Values estimated by a neural network:

We ran ML-r2SCAN on GaCo5La12(001) (space group Immm, No. 71) and found that its E_surf is 0.7 J/m2.

We ran ML-r2SCAN on Cu2Pt4Zn2B (space group R3m, No. 160) and found that its E_form is -0.3 eV per atom.

We ran ML-r2SCAN on ThFeO3 (space group Pnma, No. 62) and found that its orientation-averaged linear expansion coefficient α(300 K) is 10 ppm/°C.

When La14YMg (space group Amm2) is calculated with ML-r2SCAN, the K0 is 24 GPa.